Estimates, from a fitted model

For each compound: ML-estimated atomic volume [Å³]; ML-estimated bulk modulus [GPa]; ML-estimated hardness [gigapascals]; ML-estimated highest phonon frequency [cm⁻¹]; ML-estimated Debye temperature [K]
SrTeMo2O9 = 14.0 55 4.17 973 305
Ba2CoC2O7 = 13.9 69 3.78 1465 343
TiI4O12 = 14.6 39.0 3.14 851 279
NbB2H7Cl6O4 = 15.6 10.7 1.62 2990 219
H4Mo3S7 = 15.7 41.5 3.80 1902 300
CaC16N2O6 = 13.5 25.5 5.2 2377 356
SnSe2H14C6F4 = 11.0 11.1 1.13 2958 213
Eu3Co29Si4B10 = 10.7 196 11.2 619 451
La0.75Ce0.25Al4Co = 18.1 92 6.0 386 419
Ba3Lu2O5Se = 19.5 84 4.82 621 261
CdAlDy3Se7 = 25 59 3.73 337 226
Eu3Si2Pt7 (R-3m, no. 166) = 18.5 133 4.98 298 207
Rb6FeTe4 = 43 15.4 0.71 175 125
Cs2C12ON18H6 (C2/c, no. 15) = 13.0 14.8 2.42 3414 238
C5NdO8 = 14.3 35.7 3.28 2062 316
Ce2MoSe2.7Te0.3O12 = 14.5 54 3.66 941 307
FeCa2SO6 = 12.4 90 5.1 1114 459
NaH3C3SN2O3 = 11.7 16.9 1.40 3009 292
Zr0.4Hf0.6Si = 17.2 151 12.7 424 451
Gd0.04Pr1.96Pb2O7 = 14.5 153 7.6 634 365
Cmmm Gd2Si6Ni3 = 15.6 128 7.7 424 431
Eu2MoO6 = 13.2 126 7.1 810 374
Br1.9C10H7NO2Te0.1 (P-1, no. 2) = 12.2 10.5 1.79 3392 218
Lu6Zn2Ge4O19 = 12.7 140 9.3 821 392